Estimated by a model fitted to DFT

[ML-estimated r²SCAN+rVV10] C49 ZrSi₂(010)/cubic CaS(100) stack (remark: this method failed a lab check: work of separation): W_sep = 1 J m-2
[ML-estimated r²SCAN+rVV10] Al(001) on LiAlO2(100) (γ-LiAlO2 structure) (remark: this method failed a lab check: a work of adhesion's change between two substrates): W_sep = 0.4 J m-2
[ML-estimated r²SCAN+rVV10] perovskite GdScO₃(001)/orthorhombic CsS(011) stack: W_sep = 0.5 J m-2
[ML-estimated r²SCAN+rVV10] cubic AgBr(100)/tetragonal BaS₃(100) stack: W_sep = 0.6 J m-2
[ML-estimated r²SCAN+rVV10] rock-salt NaI(100)/TiO₂(100) [P4₂/mnm] stack: W_sep = 0.4 J m-2
[ML-estimated r²SCAN+rVV10] tetragonal ZrS(001)/hexagonal CdSe(112̄0) stack (remark: this method failed a lab check: work of separation): W_sep = 0.6 J m-2
[ML-estimated r²SCAN+rVV10] monoclinic Ni₃Sn₄(001)/hexagonal PdTe(0001) stack: W_sep = 2.1 J m-2
[ML-estimated r²SCAN+rVV10] rhombohedral NdAlO₃(011̄2)/tetragonal Cu₂HgSiTe₄(001) stack: W_sep = 0.9 J m-2
[ML-estimated r²SCAN+rVV10] P213 PtAl(110) on P63/mmc Re(0001): W_sep = 3.5 J m-2
[ML-estimated r²SCAN+rVV10] orthorhombic NiSi(111)/hexagonal TiB₂(101̄1) stack: W_sep = 3.8 J m-2
[ML-estimated r²SCAN+rVV10] C15 NdMg₂(110)/spinel MgSc₂S₄(110) stack (remark: this method failed a lab check: work of separation): W_sep = 1.4 J m-2
[ML-estimated r²SCAN+rVV10] tetragonal MoO₂(001)/hexagonal Nb₃Te₄(101̄0) stack: W_sep = 1.4 J m-2
[ML-estimated r²SCAN+rVV10] C2/m TaSb2(001) on R-3 ZnSnF6(01-12) (remark: this method failed a lab check: work of separation): W_sep = 2 J m-2
[ML-estimated r²SCAN+rVV10] tetragonal ZnF₂(110)/orthorhombic InBr(010) stack: W_sep = 0.4 J m-2
[ML-estimated r²SCAN+rVV10] cubic ZrRh₃(100)/D022 NbGa₃(001) stack: W_sep = 5.3 J m-2
[ML-estimated r²SCAN+rVV10] P4/mmm CoPt(101) on Fm-3m Au(111): W_sep = 2.7 J m-2